| Compound | Symmetry | Functional | Result |
|---|---|---|---|
| Rh8Al | #139 | ML-r²SCAN | product of resistivity and electron mean free path along the most favourable axis 6.85 ×10⁻¹⁶ Ω m² |
| Nb3Mn2Au | #123 | ML-r²SCAN | ρλ 13.2 ×10⁻¹⁶ Ω m² |